Values estimated by a neural network.

We ran ML-r²SCAN+U on monoclinic CaMn2GaO6 (space group #5) and found that its energy of the next same-spin conduction band above the lowest conduction band is 0.4 eV.
When rhombohedral NaYSe2 (space group #166) is calculated with ML-HSE06, the predicted lowest direct bandgap is 3.7 eV.
When AgCrF6 (space group P-1) is calculated with ML-r²SCAN+U, the frequency of the highest longitudinal optical (LO) mode at the Γ point is 697 cm^-1.
We ran ML-r2SCAN on monoclinic Y47In8Co5Au14 (space group #12) and found that its cohesive energy is 4.4 eV/atom.